# Approximate values from a learned model for materials that may not exist

[ML-r2SCAN+U] monoclinic CuFeScO4 in Cc: hole mass = 4 m_e
[ML-r2SCAN] monoclinic BAsO3Se in P2_1: hole mass = 1.7 m_e
[ML-r2SCAN+rVV10] Sr4GeS5 in I4: hole mass = 1.4 m_e
[ML-r2SCAN] triclinic BaSrSiO4 in P-1: hole mass = 6 m_e
[ML-HSE06 with spin-orbit coupling where it matters, averaged at 300 K, over all directions] orthorhombic KCuZnTiSe3S in Ama2: mean hole mass in HSE06 = 1.2 mₑ
[ML-r2SCAN+rVV10] triclinic CH6Br3CaP in P1: hole mass = 3 m_e
[ML-r2SCAN] cubic Rb2KRhF6 in Fm-3m: hole mass = 24 m_e
[ML-r2SCAN+rVV10] Rb2TiPoS2 in Cmcm: hole mass = 0.6 m_e